Surrogate-model predictions

{"compound": "P21/c LaTaO4(100) on Fd-3m MgAl2O4(110)", "method": "estimated r²SCAN+rVV10", "W_sep [J m⁻²]": 1.58}
{"compound": "H-phase Ti2AlN(0001)/FeB-type TiB(101)", "method": "estimated r²SCAN+rVV10", "W_sep [J m⁻²]": 4.72}